formula	symmetry	case	functional	remark	result
LiBiFeNbO$_{6}$	R3	-	ML-r²SCAN+U	without LO-TO splitting	highest zone-center phonon 795 cm-1
PbCeBr6	R-3	-	ML-DFT-r2SCAN	-	electron effective mass 41 m_e
InAlAs$_{2}$(001) covered by YCu$_{2}$	-	-	ML-r²SCAN with HSE06 band edges	this method failed a lab check	electron barrier 0.21 eV
GaBH4	F-43m	(110) surface, from the bulk band edges	ML-DFT-HSE06	-	ionization potential 6.85 eV
ZnO(0001) covered by LaZn	-	-	ML-r²SCAN with HSE06 band edges	this method failed a lab check	electron barrier -0.52 eV
Ca$_{3}$Cd(O$_{2}$)$_{4}$	P2$_{1}$/c	-	ML-DFT-r2SCAN	-	static dielectric constant 10.7
MgAl$_{2}$O$_{4}$(100)/InGaP$_{2}$(112) [zincblende (110)] junction	-	-	ML-r²SCAN+rVV10 with HSE06 band edges	-	valence offset (film less substrate) -3.61 eV
CsNa$_{5}$Ta$_{6}$O$_{12}$	P$\bar{3}$	(0001) surface	ML-DFT-r2SCAN	-	ionization potential 1.97 eV
La$_{3}$Ho$_{2}$Cu$_{5}$Sn$_{5}$S$_{15}$	P$\bar{1}$	-	ML-DFT-r2SCAN	-	hole mass 1.21 m_e
LaCuOSe	P4/nmm	chlorine-on-oxygen substitution ($\mathrm{Cl_{O}}$)	ML-r²SCAN with HSE06 band edges	further charges may be stable	transition level above valence band (+1/0) 2.45 eV
Ta$_{3}$GaB$_{4}$S$_{2}$	P$\bar{6}$m2	-	ML-vdW-DF-cx	-	formation energy -0.73 eV/atom
TmY3Se3S3	I213	C on S's site	ML-r²SCAN+rVV10 with HSE06 band edges	further charges may be stable; 4f levels left out	transition level above valence band (0/-1) 1.22 eV